Calculated results with some random noise added

According to approximate HSE06, Sc on Zr's site next to a vacancy of O in monoclinic ZrO2 has an energy of the +2/+1 transition above the valence band top of 0.46 eV. According to approximate HSE06, a nearest-neighbor pair of a vacancy on the gallium site and a tin atom occupying a gallium site in zinc-blende GaAs (F-43m) (remark: Sn_Ga–v_Ga can rearrange into a lower defect) has a transition level above valence band (-1/-2) of 0.56 eV. According to approximate HSE06, lithium in place of one zinc atom next to a missing zinc atom in wurtzite ZnO has a transition level above valence band (-2/-3) of 2.64 eV. According to approximate HSE06, a vacant Ge site adjacent to As on the Ge sublattice in rutile GeO2 (P42/mnm) (remark: the host may rearrange around As_Ge–v_Ge(0); As_Ge–v_Ge can rearrange into a lower defect) has a 0/-2 ionization level above the VBM of 1.34 eV. According to approximate HSE06, an Al_Si substitution paired with a missing oxygen atom in sinoite (Si2N2O) has a thermodynamic +1/-1 level above the valence band of 1.84 eV. According to approximate HSE06, the 1NN complex of Mg on the Hf sublattice with the N-on-O substitution in HfZrO4 (Pc) (an ordered alloy) has a position of the -1/-3 level above the VBM of 2.41 eV. At the approximate HSE06 level, the F_O-V_O complex in hafnon, HfSiO4 shows a transition level above valence band (-1/-2) of 6.31 eV. At the approximate HSE06 level, the Sr monovacancy with one Al atom in place of a host Ti atom as its nearest neighbour in tetragonal SrTiO3 (remark: sensitive to the host's soft mode; the perfect host can distort, which the reference lacks; the host may rearrange around Al_Ti–v_Sr(0)) shows a thermodynamic 0/-3 level above the valence band of 0.69 eV. According to approximate HSE06, a complex of F occupying one O site and a vacancy left by a missing Ga atom at nearest-neighbour separation in β-Ga2O3 has a 0/-1 level relative to the VBM of 1.76 eV. At the approximate HSE06 level, the Ga-on-In substitution paired with Si substituting for In at nearest-neighbour distance in cubic In2O3 shows a transition level above valence band (+2/+1) of 0.6 eV. According to approximate HSE06, the Zn_Cu substitutional defect and substitutional Zn on the Cu site side by side in cuprite Cu2O has a ε(+2/+1) − E_V of 0.67 eV. At the approximate HSE06 level, fluorine substituting for oxygen paired with tin replacing a gallium atom in InGaZnO4 (P2/m) (an ordered alloy) shows a transition level above valence band (+2/0) of 3.18 eV. At the approximate HSE06 level, the 1NN complex of a single N atom replacing O with a single O vacancy in theta-Al2O3 (C2/m) (remark: a lower state of N_O–v_O(+2) may be missing) shows a transition level above valence band (+3/+2) of 0.21 eV. At the approximate HSE06 level, substitutional Be on the Si sublattice next to a Ga_Si substitution in 4H-SiC shows a transition level above valence band (-2/-3) of 1.71 eV. According to approximate HSE06, P substituting for Si adjacent to substitutional Hf on the Si site in α-quartz SiO2 (remark: Hf_Si–P_Si(-1) has rearranged away from the named sites; the host may rearrange around Hf_Si–P_Si(-1)) has a transition level above valence band (+1/-1) of 5.67 eV. At the approximate HSE06 level, an interstitial H atom and an extra H atom between lattice sites side by side in zinc-blende AlAs (remark: at or just beyond a band edge in HSE06) shows a transition level above valence band (0/-2) of 2.67 eV. According to approximate HSE06, the V_O-V_O complex in wurtzite BeO (P63mc) (remark: v_O–v_O(-4) may not be converged) has a E(-2/-4) − E_VBM of 9.04 eV. At the approximate HSE06 level, a B_Mg substitution in MgO (Fm-3m) (remark: some electrons of B_Mg(-2) may be the host's own) shows a thermodynamic -1/-2 level above the valence band of 6.17 eV.